These calculated values have been blurred a little, so none is exact

## monoclinic HfO₂, Nᵢ–Hᵢ center
approximate HSE06 results
remark: H_i–N_i can rearrange into a lower defect; N_i can rearrange into a lower defect
binding energy of the complex (Fermi level at the host's own trapped hole's level, energy released on pairing): -0.39 eV